A fitted model's guesses (not simulated directly)

| formula | space group | theory | permittivity at 633 nm (ε1) |
|---|---|---|---|
| TiTa6Rh | Amm2 | ML-r2SCAN meta-GGA | -7 |